Estimates for ideal, clean interfaces

At the ML-estimated r2SCAN+rVV10 level, an aluminum nitride (10-10) (P6<sub>3</sub>mc)/strontium indate (100) (Pnma) stack shows a work of separation of 2.1 J/m2.
At the ML-estimated r2SCAN+rVV10 level, a molybdenum(110) (Im-3m)/thallium tetrafluoroaluminate (001) (P4/mmm) stack (remark: this method failed a lab check: work of separation) shows a work of separation of 0.4 J/m2.
At the ML-estimated r2SCAN+rVV10 level, Pnma SrNbO3(100) on C2/m Nb2Se(100) shows a work of separation of 1.6 J/m2.
According to ML-estimated r2SCAN+rVV10, a diplatinum silicide (101) (I4/mmm)/yttrium disilicide (10-11) (P6/mmm) stack has a work of separation of 2.3 J/m2.
At the ML-estimated r2SCAN+rVV10 level, a tantalum nitride (100) (Fm-3m)/titanium aluminum carbide 312 (0001) (P6<sub>3</sub>/mmc) stack shows a work of separation of 4 J/m2.
At the ML-estimated r2SCAN+rVV10 level, a HoRh(100) (Pm-3m)/Nb<sub>4</sub>N<sub>5</sub>(001) (I4/m) stack shows a work of separation of 3.2 J/m2.
At the ML-estimated r2SCAN+rVV10 level, a Ru<sub>2</sub>Si(001) (Pnma)/niobium monoboride (111) (Cmcm) stack shows a work of separation of 4.6 J/m2.
According to ML-estimated r2SCAN+rVV10, a tantalum diboride (0001) (P6/mmm)/silver(111) (Fm-3m) stack has a work of separation of 3.3 J/m2.